Surrogate-model predictions for known or invented materials

| compound | space group | system | theory | remark | result |
|---|---|---|---|---|---|
| HfGeTe3 | Pnma, orthorhombic | - | ML-r²SCAN+rVV10 | - | Tr(κ_L)/3 of the isotopically pure material at room temperature (BTE, r2SCAN functional) 1.64 W m⁻¹ K⁻¹ |
| amorphous Si0.67Ti0.26Al0.07O1.152N0.542 | - | - | ML-DFT-r2SCAN | a learned potential made the glass | ΔE_form -2.28 eV atom⁻¹ |
| ErAu2In | Fm-3m | (110) surface | ML-RPBE | - | RPBE ΔE_ads(*C) 3.30 eV |
| Rb2TeO3 | C2/m, monoclinic | neutral rubidium vacancy (VRb), at the Rb-rich extreme | ML-DFT-r2SCAN | - | formation enthalpy 4.64 eV |
| Cs2USe4 | I4/mmm | - | ML-r²SCAN+rVV10 | - | average electron effective mass 3.5 m0 |
| FrCsCrPdF12 | C2/c, monoclinic | - | ML-r²SCAN+rVV10 | - | average electron effective mass 29 m0 |
| BeCdGe2As4 | I-4, tetragonal | sodium at an interstitial site (Na_i) | an ML model of the study of a defect (r²SCAN, against HSE06's band edges) | further charges may be stable | ΔH_f of the defect at E_F = E_VBM + E_g/2 in its most favorable growth limit 1.62 eV |
| RhBr3 bilayer | - | - | ML-r²SCAN+rVV10 | this method failed a lab check | separation work 0.227 J/m² |
| D8m W5Si3(101) on a rhombohedral CrGeTe3(0001) substrate | - | - | ML-r²SCAN+rVV10 with HSE06 band edges | this method failed a lab check | electron barrier height 0.31 eV |
| amorphous 43.4Bi2O3–20.5Ta2O5–36.1HfO2 (mol%) | - | - | ML-r²SCAN+rVV10 | a learned potential made the glass | per-atom formation energy -2.41 eV atom⁻¹ |
| BaZn2Si2O7 | Pmn21 | - | ML-DFT-r2SCAN | - | Tr(κ_L)/3 of the isotopically pure material at room temperature (BTE, r2SCAN functional) 1.98 W m⁻¹ K⁻¹ |
| Sb in Co at 600 K | - | - | ML-DFT-r2SCAN | - | Gibbs free energy of grain boundary segregation -0.68 eV |
| LiV3O8 | Cmmm, orthorhombic | - | ML-DFT-HSE06 | - | estimated band gap 2.55 eV |
| InxAl1−xP (x = 0.9375)/Zn0.4375Cd0.3125Mg0.25Se0.625Te0.375 heterojunction (substrate: GaAs(001)) | - | - | ML-HSE06+SOC | this method failed a lab check | conduction band discontinuity ΔE_c (positive if higher in Zn0.4375Cd0.3125Mg0.25Se0.625Te0.375) 0.22 eV |
| TiNi3 on InP(110) | - | - | ML-DFT-r2SCAN | - | interfacial energy per unit area (γ_int) 0.85 J/m² |
| YF3(010)/Y(0001) interface | - | - | ML-r²SCAN+rVV10 with HSE06 band edges | - | electron barrier height 2.55 eV |